Predictions of a model fitted to DFT

We ran ML-r²SCAN on Ga₄Tm₂Se₆S₃ in Pnma and found that its electron effective mass m* is 0.74 mₑ.